Estimates for ideal, clean interfaces

ML-predicted r2SCAN+rVV10 run on cubic LuRh2(110) on a cubic PtIn2(110) substrate finished: work of separation = 2.84 J/m²
ML-predicted r2SCAN+rVV10 run on Fm-3m NiSi2(111) on P-3m1 CaI2(0001) (remark: this method failed a lab check: work of separation) finished: work of separation = 0.27 J/m²
ML-predicted r2SCAN+rVV10 run on orthorhombic Pt3Ge2(100) on an orthorhombic TaB(010) substrate finished: work of separation = 4.95 J/m²
ML-predicted r2SCAN+rVV10 run on tetragonal ZrS(001) on a hexagonal Co(10-11) substrate finished: work of separation = 1.92 J/m²
ML-predicted r2SCAN+rVV10 run on monoclinic Pt3Si(10-1) on a cubic PrPt2(110) substrate finished: work of separation = 3.84 J/m²
ML-predicted r2SCAN+rVV10 run on cubic ScSe(100) on a cubic V3Si(100) substrate finished: work of separation = 1.87 J/m²
ML-predicted r2SCAN+rVV10 run on C2/c LiTa3O8(010) on F-43m ScPdSb(110) finished: work of separation = 1.13 J/m²
ML-predicted r2SCAN+rVV10 run on orthorhombic ZrTe5(010) on a hexagonal YSF(0001) substrate (remark: this method failed a lab check: work of separation) finished: work of separation = 0.26 J/m²
ML-predicted r2SCAN+rVV10 run on orthorhombic Ag2GeS3(100) on a trigonal MgI2(0001) substrate finished: work of separation = 0.22 J/m²
ML-predicted r2SCAN+rVV10 run on orthorhombic K2SO4(001) on a cubic BP(100) substrate finished: work of separation = 0.26 J/m²
ML-predicted r2SCAN+rVV10 run on cubic TmTl(110) on a cubic ErNiSb(110) substrate (remark: this method failed a lab check: work of separation) finished: work of separation = 2.03 J/m²
ML-predicted r2SCAN+rVV10 run on tetragonal NbGa3(001) on a tetragonal ZnF2(100) substrate (remark: this method failed a lab check: work of separation) finished: work of separation = 0.92 J/m²
ML-predicted r2SCAN+rVV10 run on monoclinic YTaO4(001) on a triclinic HfZrO4(001) [baddeleyite (001)] substrate finished: work of separation = 2.99 J/m²
ML-predicted r2SCAN+rVV10 run on orthorhombic BaAg2(011) on an orthorhombic ZrSi(001) substrate finished: work of separation = 1.4 J/m²
ML-predicted r2SCAN+rVV10 run on TaN(11-20) [P-6m2] on an orthorhombic HfSi2(010) substrate finished: work of separation = 3.62 J/m²
ML-predicted r2SCAN+rVV10 run on rhombohedral LiPb(01-12) on a cubic NaF(100) substrate (remark: this method failed a lab check: work of separation) finished: work of separation = 0.39 J/m²
ML-predicted r2SCAN+rVV10 run on orthorhombic Cr3C(001) on a cubic Co(100) substrate finished: work of separation = 5.42 J/m²
ML-predicted r2SCAN+rVV10 run on trigonal Ti2O(0001) on a cubic Li(111) substrate finished: work of separation = 3.32 J/m²
ML-predicted r2SCAN+rVV10 run on Pnma Ni3B(010) on P63/mmc Be(0001) finished: work of separation = 4.74 J/m²
ML-predicted r2SCAN+rVV10 run on orthorhombic LaCrO3(001) on an orthorhombic Gd3NbO7(100) substrate finished: work of separation = 1.68 J/m²
ML-predicted r2SCAN+rVV10 run on P6/mmm LaZn5(10-10) on Fm-3m Al(110) finished: work of separation = 2.86 J/m²
ML-predicted r2SCAN+rVV10 run on cubic Nb3Te(111) on a cubic Nb(110) substrate finished: work of separation = 3.77 J/m²
ML-predicted r2SCAN+rVV10 run on cubic TiRu(100) on a hexagonal Na3Sb(10-10) substrate (remark: this method failed a lab check: work of separation) finished: work of separation = 1.35 J/m²
ML-predicted r2SCAN+rVV10 run on Cu(001) on VSi2(11−21) (C40 structure) (remark: this method has passed no lab check, and failed one on pairs that react) finished: work of separation = 3.09 J/m²